Surrogate-model predictions

## cubic ScAuSn(100)/tetragonal AgLaOS(001)
surrogate r2SCAN+rVV10 results
W_sep: 1.73 J m⁻²

## Fm-3m Al(100) on F-43m AlP(110)
surrogate r2SCAN+rVV10 results
remark: this method failed a lab check: work of separation
W_sep: 1.16 J m⁻²

## hexagonal Cr2AlC(10-10)/orthorhombic Cu2SnTe3(010)
surrogate r2SCAN+rVV10 results
W_sep: 1.16 J m⁻²

## cubic V3Sb(100)/hexagonal LiNbO2(0001)
surrogate r2SCAN+rVV10 results
remark: this method failed a lab check: work of separation
W_sep: 1.16 J m⁻²

## film of Na(110) on LaInO3(010)
surrogate r2SCAN+rVV10 results
remark: this method failed a lab check: a work of adhesion's change between two substrates
W_sep: 2.48 J m⁻²

## Fm-3m ThSe(100) on Fm-3m CrN(100)
surrogate r2SCAN+rVV10 results
remark: this method failed a lab check: work of separation
W_sep: 1.19 J m⁻²

## cubic Pb(110)/cubic CaSe(100)
surrogate r2SCAN+rVV10 results
remark: this method failed a lab check: work of separation
W_sep: 0.4 J m⁻²

## rhombohedral Ti2O3(01-12)/cubic Au(100)
surrogate r2SCAN+rVV10 results
W_sep: 1.73 J m⁻²

## film of Sb(0001) on diamond-type C(001)
surrogate r2SCAN+rVV10 results
remark: this method failed its lab check
W_sep: 0.6 J m⁻²

## film of Pt(111) on B-ended NbB2(0001)
surrogate r2SCAN+rVV10 results
remark: this method has passed no lab check, and failed one on pairs that react
W_sep: 4.05 J m⁻²

## F-43m CdSe(111)A on I4/mmm La2O2Te(102)
surrogate r2SCAN+rVV10 results
W_sep: 0.65 J m⁻²

## C2/m Ni3Sn4(100) on Immm K2PtS2(001)
surrogate r2SCAN+rVV10 results
remark: this method failed a lab check: work of separation
W_sep: 0.43 J m⁻²

## cubic MgAg(100)/hexagonal CuI(11-20)
surrogate r2SCAN+rVV10 results
remark: this method failed a lab check: work of separation
W_sep: 0.86 J m⁻²

## cubic AuZn(100)/cubic Ta(110)
surrogate r2SCAN+rVV10 results
W_sep: 3.71 J m⁻²

## hexagonal Ti2AlN(0001)/cubic Cs2GeF6(111)
surrogate r2SCAN+rVV10 results
remark: this method failed a lab check: work of separation
W_sep: 0.58 J m⁻²

## TiSi2(001) (Fddd)/tetragonal BaS3(100)
surrogate r2SCAN+rVV10 results
remark: this method failed a lab check: work of separation
W_sep: 1.77 J m⁻²

## cubic Cr3Si(100)/cubic ZnTe(100)
surrogate r2SCAN+rVV10 results
remark: this method failed a lab check: work of separation
W_sep: 1.98 J m⁻²

## orthorhombic Bi2S3(100)/cubic PbF2(111)
surrogate r2SCAN+rVV10 results
W_sep: 0.35 J m⁻²

## P4/mmm FePt(100) on I4/mmm In(001)
surrogate r2SCAN+rVV10 results
W_sep: 2.87 J m⁻²

## trigonal SiO2(01-11)/orthorhombic Cu2MgSiS4(010)
surrogate r2SCAN+rVV10 results
W_sep: 0.68 J m⁻²

## cubic YN(100)/orthorhombic K2Se3(010)
surrogate r2SCAN+rVV10 results
W_sep: 0.7 J m⁻²

## orthorhombic Bi2TeO5(100)/hexagonal WS2(0001)
surrogate r2SCAN+rVV10 results
W_sep: 0.32 J m⁻²

## rhombohedral RbLaO2(0001)/orthorhombic BaZnOS(110)
surrogate r2SCAN+rVV10 results
W_sep: 0.43 J m⁻²

## cubic Co2FeAl(111)/cubic Nb(111)
surrogate r2SCAN+rVV10 results
W_sep: 4.91 J m⁻²

## Os(0001) on BeO(10−10) (wurtzite structure)
surrogate r2SCAN+rVV10 results
remark: this method failed a lab check: a work of adhesion's change between two substrates
W_sep: 1 J m⁻²

## tetragonal Cu2ZnSiTe4(110)/orthorhombic LaYO3(001)
surrogate r2SCAN+rVV10 results
W_sep: 0.91 J m⁻²

## Pm-3m Ni3Si(111) on Fm-3m ScSb(100)
surrogate r2SCAN+rVV10 results
W_sep: 2.23 J m⁻²

## film of Ti(0001) on Pd2Si(10−11)
surrogate r2SCAN+rVV10 results
remark: this method has passed no lab check, and failed one on pairs that react
W_sep: 3.99 J m⁻²

## orthorhombic CaAg(010)/cubic HfIr3(111)
surrogate r2SCAN+rVV10 results
W_sep: 2.56 J m⁻²

## cubic NiAl(110)/orthorhombic SiSe2(010)
surrogate r2SCAN+rVV10 results
remark: this method failed a lab check: work of separation
W_sep: 0.35 J m⁻²

## cubic LaZn(111)/tetragonal Pt2Si(101)
surrogate r2SCAN+rVV10 results
W_sep: 2.91 J m⁻²

## cubic Nb3Au(111)/cubic PdCu3(100)
surrogate r2SCAN+rVV10 results
W_sep: 3.64 J m⁻²